# Learned estimates of DFT results for real and hypothetical materials

Task: estimate the ML-DD-RSH-CAM result for Cᵢ in C₇H₁₃NO₄ [Pc, No. 7] (remark: further charges may be stable).
Answer: (0/1-) acceptor level above the valence band 6.48 eV

Q: What does ML-r2SCAN with HSE06's shift give for amorphous Si58K16Na14B12 oxide (remark: a learned potential made the glass; this method failed a lab check)?
A: The estimated optical gap E_opt from Tauc extrapolation is 6.24 eV.

Task: estimate the ML-r²SCAN result for SrSc₄Mg₅ [P4/mmm, No. 123].
Answer: Drude plasma energy ħΩ_p 3.04 eV

Q: What does an ML model of a dielectric-dependent hybrid + spin-orbit coupling give for the SrHfS₃–K₀.₅Ag₀.₅NbO₃ heterointerface, pseudomorphic on LSAT(001) (remark: this method failed a lab check)?
A: The valence band offset ΔEv (positive if lower in K₀.₅Ag₀.₅NbO₃) is -0.77 eV.